# Properties predicted by machine learning for possibly hypothetical materials (not first-principles results)

With ML-r2SCAN with HSE06 band edges, we obtain for interstitial oxygen in TiO2 (space group I4/m) (remark: further charges may be stable) a charge-state transition level (0/1-) referenced to the VBM of 2.60 eV.